# Machine-learning estimates for known or invented materials

We ran ML-r²SCAN+rVV10 on Ir(111) on rock salt-structured KCl(001) (remark: this method failed a lab check) and found that its work of separation is 0.47 J m⁻².
We ran ML-DFT (r2SCAN) on Mg4GeTe5 [I4] and found that its static dielectric constant is 47.8.
We ran ML-hybrid DFT (HSE06) on the (112) surface of BaSc2CoF10 [P4/mmm] (from the bulk band edges) and found that its ionisation energy is 7.75 eV.
When a-(In₂O₃)₀.₆₆₇(SnO₂)₀.₃₃₃ is calculated with ML-DFT (r2SCAN) (remark: a learned potential made the glass), the dielectric constant κ (static) is 16.0.
We ran ML-DFT (r2SCAN) on Nb₂HfO₇ [C2/m] and found that its formation energy per atom is -3.12 eV per atom.
When CaH₂O [Pnma] is calculated with ML-DFT (r2SCAN), the ion-clamped dielectric constant (r²SCAN) is 3.07.
We ran ML-DFT (r2SCAN) on Al₄Zn₃Te₉(0001) [R3] and found that its surface energy σ is 0.35 J m⁻².
We ran ML-r²SCAN+rVV10 with HSE06 band edges on a cubic Ir(111) contact on cubic SrS(100) (remark: this method failed a lab check) and found that its barrier height Φ_Bn is 1.16 eV.